Output of a DFT surrogate.

crystal & space group & case & method & remark & result \\
\hline
monolayer SnSe on Ag(100) & - & - & ML-r²SCAN+rVV10 with HSE06 band edges & this method failed a lab check & electron barrier 0.6 eV \\
HgTi3O7 & Cc & - & ML-HSE06 hybrid DFT & - & static dielectric constant 51 \\
(100) cubic InSb surface & F$\bar{4}$3m & from the bulk band edges & ML-HSE06 hybrid DFT & - & ionization energy 4.6 eV \\
(100) orthorhombic YW surface & Cmmm & - & ML-r2SCAN meta-GGA & - & adsorption energy of H by r2SCAN -0.9 eV \\
hexagonal CrFe$_6$Ge$_6$ & P6/mmm & - & ML-r2SCAN meta-GGA & - & plasma frequency 2.3 eV \\
(111) cubic Ba$_2$TiTaO$_6$ surface & Fm$\bar{3}$m & - & ML-r2SCAN meta-GGA & - & work function 2.9 eV \\
(041) orthorhombic Sr$_4$TiRuO$_8$ surface & Cmmm & - & ML-r2SCAN meta-GGA & - & ionization energy 2.6 eV \\
Fm-3m Au(100) on P-3m1 CaMg2Bi2(0001) & - & - & ML-r²SCAN+rVV10 with HSE06 band edges & this method failed a lab check & electron barrier 0.7 eV \\
diiridium phosphide (100)/tetragonal zirconia (100) stack, fit 3 & - & - & ML-r²SCAN+rVV10 & this method failed a lab check & work of separation 2.1 J/m² \\
triclinic Y$_3$TaO$_7$ & P$\bar{1}$ & missing O atom (VO) & ML-HSE06 hybrid DFT & further charges may be stable & transition level above valence band (+1/0) 4.2 eV \\
crystalline Nb$_3$Ta/a-Al$_2$O$_3$ gate stack & - & - & ML-r2SCAN meta-GGA & a learned potential made the glass & unrelaxed work of separation 3.1 J/m² \\
1L tungsten diselenide/a-Al$_{0.7}$Zr$_{0.3}$ON$_{0.43}$ interface & - & - & ML-r²SCAN with hybrid band edges & a learned potential made the glass; this method failed a lab check & electron barrier 1.1 eV \\
Sr2PtO4 & P-62m & (10-10) surface & an ML model of the study of adsorption in HSE06 (starting from r²SCAN's structures) & - & adsorption energy of N by HSE06 2.1 eV \\
Sr$_{0.5}$Pb$_{0.5}$TiO$_3$/yttrium scandate grown on AgNbO$_3$(001) & - & - & an ML model of a dielectric-dependent hybrid+SOC & this method failed a lab check & hole barrier from the first layer into the second 1.0 eV \\
(110) tetragonal Mg$_2$Cu$_5$GeB$_2$ surface & P4/mbm & - & ML-r2SCAN meta-GGA & - & adsorption energy of S by r2SCAN -1.9 eV \\
a-S-Te-Si-As (30 at.% Te, 21 at.% Si and 12 at.% As, balance S) & - & - & ML-r²SCAN+D3 & a learned potential made the glass & formation energy -0.3 eV/atom \\